amorphous Hf24.5Si11O51.6N12.9 by ML-r2SCAN with HSE06's shift (remark: a learned potential made the glass; this method failed a lab check) -> predicted Tauc band gap 4.31 eV
Zn(0001)/RhSi(001) (FeSi type) stack by ML-r2SCAN+rVV10 (remark: this method failed a lab check) -> work of separation 1.77 J/m^2